These calculated values have been blurred a little, so none is exact.

Approximate r2SCAN meta-GGA band offset shift (In₀.₅Al₀.₅P − In₀.₅Ga₀.₅P) for Bi incorporated on the P sublattice at the In₀.₅Al₀.₅P-on-In₀.₅Ga₀.₅P(001) interface (at a coverage of 0.78 × 10¹⁴ atoms cm⁻²): about 0.00 eV.
If you need the solute-vacancy binding energy (positive when binding is favorable) for vacancy-mediated vanadium diffusion on the Ni sublattice in nickel (Fm3̄m, #225, fcc), approximate r2SCAN meta-GGA gives about -0.02 eV.
Here the E_b (neutral defects, positive means attraction) for Ca on Al's site next to F on O's site in alpha-Al2O3 (R-3c) is given by approximate HSE06 hybrid DFT as 7.9 eV.
At the approximate HSE06 + spin-orbit coupling level, the valence band step from Zn₀.₃₇₅Cd₀.₆₂₅S₀.₄₃₇₅Se₀.₅₆₂₅ to MgSe for MgSe/Zn0.375Cd0.625S0.4375Se0.5625 on InP(001) is -0.64 eV.
Note on Hf-site Ti next to a missing Hf atom in baddeleyite-type hafnia (remark: the host may rearrange around Ti_Hf–v_Hf(-2); Ti_Hf–v_Hf(-4) may not be converged; Ti_Hf–v_Hf can rearrange into a lower defect): E_CBM - E(-2/-4) with approximate HSE06 hybrid DFT is 3.5 eV.
The approximate r2SCAN+rVV10 with HSE06 band edges number for the valence band step from Ba₂TiSi₂O₈ to Sr₂Sn of orthorhombic Sr₂Sn(001)/tetragonal Ba₂TiSi₂O₈(100) is 4.69 eV.
The value we adopt for the approximate r2SCAN with hybrid band edges valence band offset (barrier for holes from SiGe₃ into AlPO₄) of the a-AlPO₄–SiGe₃ interface (remark: a learned potential made the glass; this method failed its lab check) is 4.27 eV.
Approximate HSE06 hybrid DFT predicts the metastable E(+4/+3) - E_VBM for N on O's site next to interstitial Ga in beta-Ga2O3 (C2/m) (remark: N_O–Ga_i(+4) may not be converged) to be 0.8 eV.
